Predictions of a model fitted to DFT for materials that may not exist (not simulated directly):

Q: What does ML-DFT (r2SCAN) give for a neutral Vac_F center in FTaZn (#194) (at the F-rich extreme)?
A: The defect formation energy is 3.86 eV.

Task: estimate the ML-r2SCAN+rVV10 result for non-crystalline Si-Ti-Y-O-N (cation ratio Si:Ti:Y = 66:20:14, N/(N+O) = 0.2) (remark: a learned potential made the glass).
Answer: density 3.20 g/cm³